Estimated by a model fitted to DFT

Compound	Method	Remark	Work of separation W_sep [J m⁻²]
tetragonal YSi2 (103)/cubic CoSi2 (110) stack	ML-estimated r2SCAN+rVV10	-	2.27
I4/mmm Pt2Si(100) on Pa-3 RuS2(100)	ML-estimated r2SCAN+rVV10	this method failed a lab check: work of separation	1.61
CuZn(110) on Zr-ended ZrB2(0001) (aluminium diboride structure)	ML-estimated r2SCAN+rVV10	this method has passed no lab check, and failed one on pairs that react	3.7
orthorhombic Y3Ge5 (010)/tetragonal BaMoO4 (101) stack	ML-estimated r2SCAN+rVV10	this method failed a lab check: work of separation	1.01
B2 ErMg (110)/monoclinic MoO2 (100) stack	ML-estimated r2SCAN+rVV10	-	3.38
hexagonal Ti3Se4 (10-10)/pyrochlore Bi2Ru2O7 (110) stack	ML-estimated r2SCAN+rVV10	-	2.4
B2 YAg (100)/cubic Ta3Al2C (100) stack	ML-estimated r2SCAN+rVV10	-	3.59
tetragonal Ti4O5 (101)/scheelite-type CaZnF4 (112) stack	ML-estimated r2SCAN+rVV10	this method failed a lab check: work of separation	2.49
cubic Ca3SnO (100)/half-Heusler NdPdBi (100) stack	ML-estimated r2SCAN+rVV10	-	1.29
bcc Nb (110)/tetragonal Pt3Ge (211) stack	ML-estimated r2SCAN+rVV10	-	4.73
I-42d AgInS2(101) on Pm-3m CsBr(110)	ML-estimated r2SCAN+rVV10	-	0.37
tetragonal NbAs (101)/trigonal ZrSe2 (0001) stack	ML-estimated r2SCAN+rVV10	this method failed a lab check: work of separation	0.62
hexagonal Mg (10-10)/tetragonal NbPd3 (101) stack	ML-estimated r2SCAN+rVV10	-	3.04
hexagonal Y5Ge3 (10-10)/hexagonal Nb3Se4 (10-10) stack	ML-estimated r2SCAN+rVV10	-	2.09
cubic NiAl (110)/orthorhombic BaZnF4 (010) stack	ML-estimated r2SCAN+rVV10	this method failed a lab check: work of separation	0.72
Pm-3n Nb3Sn(110) on C2221 Y3TaO7(100)	ML-estimated r2SCAN+rVV10	this method failed a lab check: work of separation	2.13